Surrogate-model predictions

Fd-3m TiW(100) [bcc (100)] on Fddd BaAu2P4(001) was studied in ML-estimated r2SCAN+rVV10 (remark: this method failed a lab check: work of separation), where its ideal work of separation (W_sep) equals 4.26 J/m^2.
Within ML-estimated r2SCAN+rVV10, HoHg (110) (Pm-3m) on a CaGe2O5 (10-1) (P-1) substrate (remark: this method failed a lab check: work of separation) is found to have an ideal work of separation (W_sep) of 2.79 J/m^2.
holmium monotelluride (100) (Fm-3m) on an YGa2 (10-11) (P6/mmm) substrate was studied in ML-estimated r2SCAN+rVV10, where its ideal work of separation (W_sep) equals 1.24 J/m^2.
P63/m Nb3Te4(10-10) on P6/mmm LaGa2(0001) was studied in ML-estimated r2SCAN+rVV10, where its ideal work of separation (W_sep) equals 1.65 J/m^2.
HZO (101) (P-1) [baddeleyite (-101)] on a magnesium metavanadate (001) (C2/m) substrate was studied in ML-estimated r2SCAN+rVV10, where its ideal work of separation (W_sep) equals 1.61 J/m^2.
Bi4Se3 (0001) (R-3m) on a HoHg (100) (Pm-3m) substrate was studied in ML-estimated r2SCAN+rVV10, where its ideal work of separation (W_sep) equals 2.82 J/m^2.
Ni3Sn4 (100) (C2/m) on an AuSn (10-11) (P63/mmc) substrate was studied in ML-estimated r2SCAN+rVV10, where its ideal work of separation (W_sep) equals 2.24 J/m^2.
Within ML-estimated r2SCAN+rVV10, vanadium (100) (Im-3m) on a zinc antimonate (100) (P42/mnm) substrate (remark: this method failed a lab check: work of separation) is found to have an ideal work of separation (W_sep) of 4.57 J/m^2.
palladium diarsenide (110) (Pa-3) on a strontium zirconate (010) (Pnma) substrate was studied in ML-estimated r2SCAN+rVV10 (remark: this method failed a lab check: work of separation), where its ideal work of separation (W_sep) equals 0.72 J/m^2.
AgScO2 (01-12) (R-3m) on a strontium stannate (010) (Pnma) substrate was studied in ML-estimated r2SCAN+rVV10, where its ideal work of separation (W_sep) equals 1.22 J/m^2.
lanthanum aluminate (10-14) (R-3c) on a Sr3BiN (110) (Pm-3m) substrate was studied in ML-estimated r2SCAN+rVV10, where its ideal work of separation (W_sep) equals 1.03 J/m^2.
Within ML-estimated r2SCAN+rVV10, yttrium dihydride (111) (Fm-3m) on a RbSmS2 (0001) (R-3m) substrate (remark: this method failed a lab check: work of separation) is found to have an ideal work of separation (W_sep) of 0.14 J/m^2.
Within ML-estimated r2SCAN+rVV10, Cmmm Nb5B6(010) on Pa-3 RuTe2(110) (remark: this method failed a lab check: work of separation) is found to have an ideal work of separation (W_sep) of 3.43 J/m^2.
F-43m InAs(100) on R-3m KBiS2(10-14) was studied in ML-estimated r2SCAN+rVV10, where its ideal work of separation (W_sep) equals 0.68 J/m^2.
tungsten carbide (10-11) (P-6m2) on a Rb2PtS2 (011) (Immm) substrate was studied in ML-estimated r2SCAN+rVV10 (remark: this method failed a lab check: work of separation), where its ideal work of separation (W_sep) equals 0.9 J/m^2.
the interface between CuAu (101) and Y-terminated yttrium diboride (0001) (aluminium diboride structure) was studied in ML-estimated r2SCAN+rVV10 (remark: this method has passed no lab check, and failed one on pairs that react), where its separation work equals 3 J/m^2.